Machine-learning estimates, not calculations

Calculations on Zn at a site normally held by Hf with one Ta atom in place of a host Hf atom as its nearest neighbour in HfZrO4 in Pc (an ordered alloy) with surrogate HSE06 (remark: shallow levels aren't counted) yield a thermodynamic charge transition level (+1/0) from the valence band of 0.94 eV.